# Output of a DFT surrogate for known or invented materials (not first-principles results)

ML-r²SCAN+rVV10 with HSE06 band edges gives Al(111) on NaF(110) an electron barrier of 1.9 eV.
an ML model of a dielectric-dependent hybrid + SOC gives LaGaO3/CaSnO3 on PbSnO3(001) (remark: this method failed a lab check) an electron barrier from the first layer into the second of -1.5 eV.
ML-r²SCAN predicts that the (11-20) surface of Cu3TaO4 [R-3] (from the bulk band edges) has an ionization energy of 5.0 eV.
ML-r²SCAN+rVV10 predicts that amorphous 35.7Sc2O3-23Al2O3-41.3TiO2 (mol%) (remark: a learned potential made the glass) has a Young's modulus of 137 GPa.
ML-r²SCAN with HSE06 band edges gives RhIn on SiGe(001) (remark: this method failed a lab check) an electron barrier of 0.8 eV.
ML-r²SCAN gives the Ta3Al/amorphous HfSiO4 interface (remark: a learned potential made the glass) a unrelaxed work of separation of 1.6 J/m².
ML-r²SCAN gives the crystalline MoWN2/amorphous Al2O3 interface, with 2 interfacial O atoms per nm² (remark: a learned potential made the glass; this method failed a lab check) an effective work function of 4.4 eV.
ML-r²SCAN+rVV10 predicts that Bi2S3(100) grown on SiO2(101) (I-42d) (remark: this method failed a lab check) has a work of separation of 1.2 J/m².
ML-r²SCAN+rVV10 predicts that a (0001)-oriented surface of Sr3La3ScSe8 [R-3m] has a work function of 2.5 eV.
ML-r²SCAN+rVV10 gives a (131)-oriented surface of PbO [Cmcm] a surface energy of 0.3 J/m2.
ML-r²SCAN predicts that amorphous Si86Au14 oxide (remark: a learned potential made the glass) has a formation energy of -2.7 eV/atom.
ML-HSE06 + SOC predicts that In0.9375Ga0.0625As/InP0.6875Sb0.3125 on GaAs0.9375Sb0.0625(001) (remark: this method failed a lab check) has an electron barrier from the first layer into the second of 0.4 eV.